{"formula": "α-FeSi2 on 3C-SiC(110)", "xc": "ML-r2SCAN with HSE06 band edges", "remark": "this method failed a lab check", "electron barrier [eV]": 0.46}
{"formula": "Nb2AuTh", "sg": "#63", "case": "(131)-oriented surface", "xc": "an ML model of the study of adsorption in HSE06+D4 (starting from r2SCAN's structures)", "adsorption energy of COOH by HSE06+D4 [eV]": -2.93}
{"formula": "Pt9Cu9Sr4", "sg": "#156", "xc": "ML-r²SCAN", "formation energy [eV/atom]": -0.46}
{"formula": "YSb3S6", "sg": "#31", "case": "(110)-oriented surface, from the bulk band edges", "xc": "ML-r2SCAN+rVV10", "ionization energy [eV]": 5.79}
{"formula": "WIr/InAlP2(001) contact", "xc": "ML-r²SCAN", "interface energy [J/m²]": 0.93}
{"formula": "Cr3Ta2B4", "sg": "#12", "xc": "ML-r²SCAN", "estimated band gap [eV]": 0.00}
{"formula": "Fe2Al4Sr9BaO19", "sg": "#6", "xc": "ML-r2SCAN, quasi-harmonic to first order", "mean linear thermal expansion at 300 K by r2SCAN [10⁻⁶/K]": 11.5}
{"formula": "Ga(010) on YTaO4(−111) (M′-fergusonite structure)", "xc": "ML-r2SCAN+rVV10 with HSE06 band edges", "electron barrier [eV]": 1.60}